According to ML-r2SCAN+rVV10, tetragonal Mn5S8 [P-4] (remark: without LO-TO splitting) has an ω_max(Γ) of 366 1/cm. According to ML-r2SCAN+rVV10, triclinic AgTi2Zr2H4N3O2 [P-1] (remark: without LO-TO splitting) has an ω_max(Γ) of 2063 1/cm. According to ML-HSEsol, rhombohedral BaK4Sb2 [R-3m] (remark: without LO-TO splitting) has an ω_max(Γ) of 131 1/cm. At the ML-r2SCANh level, orthorhombic Pd7ZrZn6Ba2O24 [Imm2] (remark: without LO-TO splitting) shows an ω_max(Γ) of 696 1/cm. According to ML-DFT (r2SCAN), triclinic Au4Mo2Zn2Ra3O17 [P-1] (remark: without LO-TO splitting) has an ω_max(Γ) of 849 1/cm. At the ML-r2SCAN+rVV10 level, monoclinic SmTl2P2S7 [C2/c] (remark: without LO-TO splitting) shows an ω_max(Γ) of 604 1/cm. According to ML-r2SCAN+U, Lu4Cd3Cu21O32 [P-6m2] (remark: without LO-TO splitting) has an ω_max(Γ) of 666 1/cm. At the ML-hybrid DFT (HSE06) level, monoclinic Ti3SO8 [P2/c] (remark: without LO-TO splitting) shows an ω_max(Γ) of 1025 1/cm. At the ML-r2SCAN+U level, MgCoGeO4 [Pnma] (remark: without LO-TO splitting) shows an ω_max(Γ) of 810 1/cm. At the ML-r2SCAN+rVV10 level, Fr2SrCdSb2 [Pmc21] (remark: without LO-TO splitting) shows an ω_max(Γ) of 151 1/cm. According to ML-r2SCAN+U, orthorhombic Ti8ZrGd3Rb3O23 [Pmc21] (remark: without LO-TO splitting) has an ω_max(Γ) of 847 1/cm. According to ML-DFT (r2SCAN), cubic Ni7Ta [Fm-3m] (remark: without LO-TO splitting) has an ω_max(Γ) of 301 1/cm. According to ML-r2SCAN+rVV10, NbOBr3 [C2] (remark: without LO-TO splitting) has an ω_max(Γ) of 663 1/cm. According to ML-DFT (r2SCAN), Tb2CF2 [P-3m1] (remark: without LO-TO splitting) has an ω_max(Γ) of 532 1/cm. According to ML-r2SCAN+rVV10, cubic Bi4BaK3O12 [Im-3m] (remark: without LO-TO splitting) has an ω_max(Γ) of 593 1/cm. At the ML-PBEsol+U level, orthorhombic Nb2SiO5 [Fddd] (remark: without LO-TO splitting) shows an ω_max(Γ) of 952 1/cm. According to ML-r2SCAN+rVV10, monoclinic BiYSe3 [P21/m] (remark: without LO-TO splitting) has an ω_max(Γ) of 214 1/cm. At the ML-DFT (r2SCAN) level, tetragonal PtFeV2N [P4/mmm] (remark: without LO-TO splitting) shows an ω_max(Γ) of 614 1/cm. According to ML-DFT (r2SCAN), monoclinic Ta3TiLaO11 [C2] (remark: without LO-TO splitting) has an ω_max(Γ) of 891 1/cm. At the ML-DFT (r2SCAN) level, tetragonal GaMgLiP2 [I-4] (remark: without LO-TO splitting) shows an ω_max(Γ) of 403 1/cm. According to ML-r2SCAN+rVV10, Mg3Be3P3N [P21] (remark: without LO-TO splitting) has an ω_max(Γ) of 744 1/cm. At the ML-DFT (r2SCAN) level, hexagonal Pd3Zr [P63/mmc] (remark: without LO-TO splitting) shows an ω_max(Γ) of 210 1/cm. At the ML-DFT (r2SCAN) level, monoclinic MnMgSi2O6 [P2] (remark: without LO-TO splitting) shows an ω_max(Γ) of 1050 1/cm. At the ML-hybrid DFT (HSE06) level, SrScAlO4 [Pnma] (remark: without LO-TO splitting) shows an ω_max(Γ) of 812 1/cm. At the ML-DFT (r2SCAN) level, orthorhombic TcGe3Ir4Rh3 [Cmmm] (remark: without LO-TO splitting) shows an ω_max(Γ) of 262 1/cm. At the ML-r2SCAN+rVV10 level, RaIF [P4/nmm] (remark: without LO-TO splitting) shows an ω_max(Γ) of 234 1/cm. According to ML-DFT (r2SCAN), cubic TaAlPb2O6 [Fm-3m] (remark: without LO-TO splitting) has an ω_max(Γ) of 823 1/cm. At the ML-r2SCANh level, rhombohedral LiNbSc2O6 [R-3] (remark: without LO-TO splitting) shows an ω_max(Γ) of 741 1/cm. According to ML-r2SCAN+rVV10, monoclinic Mn2Ba3N2 [P21/m] (remark: without LO-TO splitting) has an ω_max(Γ) of 664 1/cm. At the ML-DFT (r2SCAN) level, BaLa2PdO5 [P4/mbm] (remark: without LO-TO splitting) shows an ω_max(Γ) of 675 1/cm. At the ML-DFT (r2SCAN) level, hexagonal Ba3O5 [P61] (remark: without LO-TO splitting) shows an ω_max(Γ) of 917 1/cm. At the ML-r2SCAN+rVV10 level, monoclinic In5AgSe8 [C2] (remark: without LO-TO splitting) shows an ω_max(Γ) of 228 1/cm.